A fitted model's guesses for known or invented materials (not first-principles results)

Within ML-r2SCAN+rVV10, Ag(111) on CaWO4(001) (scheelite structure) (remark: this method failed a lab check) is found to have an interfacial work of separation of 0.45 J/m².
Pb(001) on Ti2N(110) (anti-rutile structure) was studied in ML-r2SCAN+rVV10 (remark: this method failed a lab check), where its interfacial work of separation equals 2.22 J/m².
a Mg(0001)/Mo2N(100) stack was studied in ML-r2SCAN+rVV10 (remark: this method failed a lab check), where its interfacial work of separation equals 2.21 J/m².
Within ML-r2SCAN+rVV10, a Ca(111)/RuSi(110) stack (remark: this method failed a lab check) is found to have an interfacial work of separation of 2.37 J/m².
an Al(111)/Sr-terminated SrZrO3(010) stack was studied in ML-r2SCAN+rVV10 (remark: this method failed a lab check), where its interfacial work of separation equals 1.00 J/m².
Within ML-r2SCAN+rVV10, an Ir(001)/TaB(101) stack (remark: this method failed a lab check) is found to have an interfacial work of separation of 5.50 J/m².
a Pb(001)/Na2O(111) stack was studied in ML-r2SCAN+rVV10 (remark: this method failed a lab check), where its interfacial work of separation equals 0.35 J/m².
an Ag(001)/Si-terminated La2SiO5(010) stack was studied in ML-r2SCAN+rVV10 (remark: this method failed a lab check), where its interfacial work of separation equals 0.67 J/m².
Within ML-r2SCAN+rVV10, a Fe(110)/C49-type TiSi2(010) stack (remark: this method failed a lab check) is found to have an interfacial work of separation of 3.92 J/m².
a Cd(0001)/Ti-terminated Ti2AlN(0001) stack was studied in ML-r2SCAN+rVV10 (remark: this method failed a lab check), where its interfacial work of separation equals 2.97 J/m².
Within ML-r2SCAN+rVV10, Rh(001) on LaB6(111) (calcium hexaboride structure) (remark: this method failed a lab check) is found to have an interfacial work of separation of 3.69 J/m².
Within ML-r2SCAN+rVV10, a Ni(001)/IrO2(101) stack (remark: this method failed a lab check) is found to have an interfacial work of separation of 3.37 J/m².